Approximate values from a learned model for materials that may not exist (not calculations):

Formula, Space group, Case, Theory, Remark, Result
Ge2Sb2Te5S, Pnma, (201) slab, ML-r²SCAN+D4, -, ionization potential (IP) 4.9 eV
Sn2Mg3Cs2S8, P-1, -, ML-r²SCAN+rVV10, without LO-TO splitting, highest optical phonon frequency at Γ 415 cm^-1
InAs (110) with a CuAl (001) overlayer, -, -, ML-r²SCAN+rVV10 with HSE06 band edges, this method failed a lab check, φ_Bn -0.3 eV
C4H4MnCl8O2, P21/c, -, ML-HSE06, -, high-frequency relative permittivity 2.6